Estimated by a model fitted to DFT

Within surrogate r2SCAN+rVV10, the CoAl(110)/AuSn(10-11) interface is found to have a work per unit area to separate the interface into two free surfaces of 2.55 J m⁻². the Cu3VSe4(110)/PtP2(100) interface was studied in surrogate r2SCAN+rVV10, where its work per unit area to separate the interface into two free surfaces equals 0.95 J m⁻². Within surrogate r2SCAN+rVV10, P-43m Cu3VS4(110) on Pnma NaMgF3(001) is found to have a work per unit area to separate the interface into two free surfaces of 0.63 J m⁻². Within surrogate r2SCAN+rVV10, the hexagonal NbN(10-12)/α-W(111) interface is found to have a work per unit area to separate the interface into two free surfaces of 4.76 J m⁻². the V3B4(001)/Cu3Sn(001) interface was studied in surrogate r2SCAN+rVV10, where its work per unit area to separate the interface into two free surfaces equals 3.24 J m⁻². Within surrogate r2SCAN+rVV10, P6/mmm TaB2(10-11) on P63/mmc Hf(10-10) is found to have a work per unit area to separate the interface into two free surfaces of 4.01 J m⁻². the CoPt(100)/Ni3C(01-12) interface was studied in surrogate r2SCAN+rVV10, where its work per unit area to separate the interface into two free surfaces equals 3.84 J m⁻². Within surrogate r2SCAN+rVV10, the NdMg2(100)/K2MgH4(001) interface (remark: this method failed a lab check: work of separation) is found to have a work per unit area to separate the interface into two free surfaces of 0.53 J m⁻².